Estimates for ideal, clean interfaces

formula  method  remark  work of separation [J/m²]
cubic TmMg(100)/CsCl-type NdCd(110) stack  ML-predicted r2SCAN+rVV10  -  2.03
Ru(0001)/CaWO₄(001) (scheelite type) stack  ML-predicted r2SCAN+rVV10  this method failed a lab check: a work of adhesion's change between two substrates  0.94
Al(111)/Sc₂O₃(110) (bixbyite type) stack  ML-predicted r2SCAN+rVV10  this method failed a lab check: a work of adhesion's change between two substrates  1.18
Sb(0001) on NbB(111) (CrB structure)  ML-predicted r2SCAN+rVV10  this method has passed no lab check, and failed one on pairs that react  1.48
body-centered tetragonal In(101)/trigonal CaZn₂P₂(0001) stack  ML-predicted r2SCAN+rVV10  this method failed a lab check: work of separation  0.8
FeB-type ZrGe(110)/C40 TaGe₂(101̄0) stack  ML-predicted r2SCAN+rVV10  -  2.48
tetragonal TaTe₄(110)/hexagonal WC(101̄0) stack  ML-predicted r2SCAN+rVV10  -  0.85
cubic TmMg(100)/fcc Ni(111) stack  ML-predicted r2SCAN+rVV10  -  3.63